Ag2MgGeS4 (P-42m) was studied in ML-HSE06, where its estimated band gap in the presence of spin-orbit coupling equals 1.95 eV.